Estimates from a network trained on simulations for known or invented materials:

Sn13Ti19 (Fm-3m) was studied in ML-DFT (r2SCAN), where its bulk modulus K equals 109 GPa.
Ca3Mg (P63/mmc, No. 194) was studied in ML-DFT (r2SCAN), where its bulk modulus K equals 20.5 GPa.
Within ML-DFT (r2SCAN), Sc3Zn8 (Immm, No. 71) is found to have a bulk modulus K of 85 GPa.
Within ML-DFT (r2SCAN), Ba3P2 (barium phosphide) (P-3m1, No. 164) is found to have a bulk modulus K of 29.6 GPa.
LaAg3In2 (C2/m, No. 12) was studied in ML-DFT (r2SCAN), where its bulk modulus K equals 71 GPa.
W3Ni2Au (P4/mmm, No. 123) was studied in ML-DFT (r2SCAN), where its bulk modulus K equals 263 GPa.
Within ML-DFT (r2SCAN), Rb(HF)(H2VO4) (Pna21) is found to have a bulk modulus K of 21.9 GPa.
Within ML-DFT (r2SCAN), MgTaRuRh (F-43m, No. 216) is found to have a bulk modulus K of 211 GPa.